Approximate values: calculated results with some random noise added.

Modelling a vacancy of O next to interstitial H in hexagonal La2O3 (P-3m1) (remark: the atom fills the vacancy) with approximate HSE06, one finds that the metastable transition level below conduction band (0/-1) is 0.40 eV.
With approximate r²SCAN (VASP, relaxed), the shift of the electron barrier for sample 21 of the a-Ti0.50(Si,Ge)0.50/Si0.5Ge0.5 contact stack with Se in place of Ge in the film (site 1, coordination shell of 3 Ti, 1 Ge and 3 Si) is about 0.11 eV.
The approximate r2SCAN free energy of segregation to grain boundaries for the Co(Zn) alloy at 550 K is about -0.39 eV.
For Na_i at the Si0.5Ge0.5/Si(111) heterointerface (0.65×10¹⁴ cm⁻²) (remark: the alloy is an ordered stand-in), the segregation energy (from the interior of Si0.5Ge0.5) at the approximate r2SCAN level of theory is about 0.0 eV.
The approximate r²SCAN (Ansatz, relaxing) functional places the segregation energy per defect for a Σ = 11 (113) boundary in copper whose 2-fold supercell contains a monovacancy at the most spacious atomic site and a substitutional sulfur impurity at the most compressed one at about -0.23 eV.
With the approximate r2SCAN functional, the top of the highest hop in which the guest moves for vacancy-mediated Al diffusion on the Zr sublattice in tetragonal ZrO2 (P4_2/nmc, tetragonal, net charge -5) (remark: The guest and the vacancy have formal charges of one sign, so they may repel, and be kept together only by the definition; With this defect the whole of the smaller supercell can distort from the tetragonal structure, and fall in r2SCAN by 0.8 eV; The lowest form's or the saddle's largest moves, in the smaller cell and then in HSE06, add up to over 0.8 Å, so HSE06's value is less sure) works out to about 1.89 eV.
Within the approximate HSE06 approximation, the binding energy (positive if they attract) (Hf_Zr(0) + F_i(+1) → Hf_Zr–F_i(+1)) for the F(i)–Hf(Zr) center in m-ZrO2 (remark: Hf_Zr–F_i(+1) can rearrange into a lower defect; Hf_Zr–F_i can rearrange into a lower defect; F_i(+1) can rearrange into a lower defect; F_i can rearrange into a lower defect) takes the value -0.34 eV.
